At the ML-r2SCAN level, Ti/Al-doped SiO2 glass (10 cation % Ti and 6 cation % Al) (remark: a learned potential made the glass) shows an estimated gap with tail states of 3.64 eV.
According to ML-HSE06, KEuCu2F8 (I422, tetragonal) has an electronic permittivity of 2.30.
At the ML-HSE06 + spin-orbit coupling level, the AlAsSb (Sb fraction 0.4375)–HgMgS (Hg fraction 0.125) heterointerface, pseudomorphic on Ge(110) (remark: this method failed a lab check) shows a hole barrier from the first layer into the second of 2.42 eV.
According to ML-r2SCAN+rVV10, averaged at 300 K, Na4Nd3YS8 (C2/c) has a mean hole mass of 1.33 mₑ.
At the ML-r2SCAN+rVV10 with HSE06 band edges level, a S interstitial in Cd6Te2Se3S (P3m1, trigonal) (Δμ at the growth limit of lowest defect ΔH_f) (remark: further charges may be stable) shows a formation energy with Fermi level in mid gap of 1.48 eV.
According to ML-r2SCAN+rVV10 with HSE06 band edges, P-4m2 AlInP2(112) [zincblende (110)] on R-3 CaPtF6(01-12) has a valence offset (film less substrate) of 3.21 eV.
According to ML-r2SCAN+rVV10, Y/Sn site exchange in YSnP (P4/nmm, tetragonal) (charge: 0) has an energy to exchange two nearby atoms of 2.88 eV.
At the ML-r2SCAN+rVV10 level, BaSrZr2Te3Se3 (P2/m) shows a formation energy of -1.66 eV/atom.